These calculated values have been blurred a little, so none is exact

Calculations on the (Y<sub>Al</sub> + S<sub>N</sub>) complex in 2H-AlN with approximate HSE06 (remark: at or just beyond a band edge in HSE06) yield a (0/-1) charge transition level above the VBM of 5.47 eV. Calculations on the (S<sub>O</sub> + Mg<sub>Ga</sub>) complex in β-Ga<sub>2</sub>O<sub>3</sub> with approximate HSE06 (remark: Mg_Ga–S_O(+5) has rearranged away from the named sites; Mg_Ga–S_O(+5) may not be converged) yield a (+5/+3) charge transition level above the VBM of 1.24 eV. With approximate HSE06, we obtain for the (N<sub>O</sub> + C<sub>Al</sub>) complex in sapphire (Al<sub>2</sub>O<sub>3</sub>) an association energy (neutral pair from neutral constituents, positive if bound) of 4.78 eV. Calculations on the (Ge<sub>Ga</sub> + C<sub>N</sub>) complex in wurtzite GaN with approximate HSE06 yield an association energy (neutral pair from neutral constituents, positive if bound) of 3.17 eV. With approximate HSE06, we obtain for the (V<sub>C</sub> + Al<sub>C</sub>) complex in C in Fd-3m, #227 a (0/-1) charge transition level above the VBM of 1.32 eV. Calculations on Mg on B's site next to a vacancy of N in BN in F-43m with approximate HSE06 yield a (0/-1) charge transition level above the VBM of 4.37 eV. Calculations on the (Si<sub>N</sub> + Si<sub>N</sub>) complex in β-Si<sub>3</sub>N<sub>4</sub> with approximate HSE06 (remark: Si_N–Si_N(-4) may not be converged; some electrons of Si_N–Si_N(-4) may be the host's own) yield a (-2/-4) charge transition level above the VBM of 5.57 eV. Calculations on the (V<sub>O</sub> + Sc<sub>Hf</sub>) complex in ordered Hf<sub>0.5</sub>Zr<sub>0.5</sub>O<sub>2</sub> in Pc, #7 (ordered alloy) with approximate HSE06 yield an association energy (Sc<sub>Hf</sub> (q = -1) + V<sub>O</sub> (q = +2) → (Sc<sub>Hf</sub>-V<sub>O</sub>) (q = +1), positive if bound) of 1.07 eV.